Crystal; Space group; Theory; Valence-band density-of-states effective mass [m_e]
InTeI; P2₁/c, monoclinic; ML-r2SCAN+rVV10; 2.3
Rb₂PbGeO₄; Pmmn, orthorhombic; ML-DFT-r2SCAN; 7
Sc₃GaO₆; C2/m, monoclinic; ML-DFT-r2SCAN; 3.2
K₂VCl₄F₂; I4/mmm, tetragonal; ML-r2SCAN+U+rVV10; 7
SrSnCl₄; C2/c, monoclinic; ML-DFT-r2SCAN; 2.4
Y₆Mn₂Fe₇Sn₃O₂₆; P1, triclinic; ML-r2SCAN+U; 8
Ca₃V₂O₆; P1̄, triclinic; ML-r2SCAN+U; 10
Ca3CoScO6; R-3c; ML-r2SCAN+U; 6